# A fitted model's guesses for possibly hypothetical materials (not first-principles results)

With ML-r²SCAN, we obtain for Ba2Pt6CuGe [R-3m] a modulus of elasticity in shear of 33.2 GPa.
With ML-r²SCAN, we obtain for La6Pd13Zn4 [Im-3m] (remark: without LO-TO splitting) a maximum zone-center phonon frequency (no LO-TO splitting) of 195 cm-1.